Estimates for ideal, clean interfaces

formula; functional; work of separation [J/m²]
Zr2Ni (110)/Cu3Au (100) interface; ML-r2SCAN+rVV10; 3.57